Machine-learning estimates, not calculations

| crystal | space group | case | theory | remark | thermodynamic charge transition level (+3/+2) from the valence band [eV] |
|---|---|---|---|---|---|
| HfO2 | Pca21 | extra Cr atom between lattice sites and substitutional Nb on the Hf site on neighbouring sites | ML-estimated HSE06 | shallow levels aren't counted | 2.91 |